These calculated values have been blurred a little, so none is exact

| Crystal | System | Functional | +1/-1 level relative to the VBM [eV] |
|---|---|---|---|
| quartz-type GeO2 | F substituting for O | approximate HSE06 | 4.15 |